Estimates, from a fitted model

For each compound: ML-estimated volume per atom [Å³]; ML-estimated hardness [GPa]; ML-estimated shear modulus G [GPa]; ML-estimated bulk modulus [GPa]; ML-estimated Debye θ [K]
Na$_3$HoBr$_6$: 30 0.51 8 16.3 160
Zn$_{11}$Mo$_4$O$_{24}$ (C2/c, No. 15): 12.7 5.3 35 85 360
Ba$_3$Co$_2$F$_2$S$_5$: 22 2.8 27 53 260
BaPrSn$_2$O$_6$: 13.9 9 80 154 470
BeH6C3O6: 9.8 1.7 9 14.2 360
CsH$_6$C$_3$SO$_6$ (P$\bar{1}$, No. 2): 11.9 1.3 7.1 14.5 240
Lu$_2$Al$_4$S$_9$: 20 4.1 36 68 350
FeH$_4$(TlO)$_2$: 13.3 1.7 12 27.3 170